These calculated values have been blurred a little, so none is exact.

Density functional theory with approximate r2SCAN+rVV10 puts the work of interfacial separation per unit area for the MgSiN2(010) (β-NaFeO2 type)–Ru(0001) interface (remark: this method failed its lab check) at about 1.9 J/m^2.
Approximate r2SCAN+rVV10 predicts the interface separation energy for a SrMg2Bi2(10-11) (P-3m1)/Zr3GeO8(103) (I-42m) stack to be 1.27 J/m^2.
The predicted interface separation energy for a NdZn(100) (Pm-3m)/CuMnAs(001) (P4/nmm) stack, using approximate r2SCAN+rVV10, is about 3.7 J/m^2.
The value we adopt for the approximate r2SCAN+rVV10 interface separation energy of a HfN(100) (Fm-3m)/Ni2B(101) (I4/mcm) stack is about 3.3 J/m^2.
Q: What is the approximate r2SCAN+rVV10 interface separation energy for an AlP(100) (F-43m)/Pb2ZrTiO6(100) (I4mm) [perovskite (110)] stack? A: about 2.4 J/m^2.
As for a NbO2(100) (I4_1/a)/YPO4(100) (I4_1/amd) stack, the interface separation energy with approximate r2SCAN+rVV10 comes out at 0.59 J/m^2.
If approximate r2SCAN+rVV10 is used for a Si3N4(10-10) (P31c)/FeSi(110) (P2_13) stack, the resulting interface separation energy is 3.26 J/m^2.
We report the approximate r2SCAN+rVV10 work of interfacial separation per unit area for the WB(110) (α-MoB type)–RuAl(110) interface as 4.30 J/m^2.
For the SrSnO3(001) (orthorhombic perovskite type)–Ru(0001) interface (remark: the interface didn't stay intact; this method failed a lab check: a work of adhesion's change between two substrates), the work of interfacial separation per unit area at the approximate r2SCAN+rVV10 level of theory is 2.0 J/m^2.
Method: approximate r2SCAN+rVV10; property: interface separation energy; structure: an YB12(111) (Fm-3m)/Al4C3(0001) (R-3m) stack (remark: this method failed a lab check: work of separation); value: 1.7 J/m^2.
In approximate r2SCAN+rVV10, the interface separation energy associated with Pnma MoGe2(100) on Fm-3m NiSi2(111) is about 2.2 J/m^2.
The value we adopt for the approximate r2SCAN+rVV10 work of interfacial separation per unit area of the LiYF4(112) (scheelite type)–Ag(111) interface (remark: this method failed a lab check: a work of adhesion's change between two substrates) is 0.63 J/m^2.
Here the interface separation energy for Fddd Ag2SO4(011) on P213 ZrOS(110) is given by approximate r2SCAN+rVV10 as 1.22 J/m^2.
In the case of a Ni5Ge3(110) (C2)/W(110) (Im-3m) stack, the interface separation energy from approximate r2SCAN+rVV10 is 4.64 J/m^2.
The approximate r2SCAN+rVV10 value of the interface separation energy for a V5Si3(100) (I4/mcm)/MgSe2(100) (Pa-3) stack (remark: this method failed a lab check: work of separation) is 3.16 J/m^2.
Result for a Ti6O(0001) (P-31c)/Cs(111) (Im-3m) stack, approximate r2SCAN+rVV10 level, interface separation energy: 0.55 J/m^2.
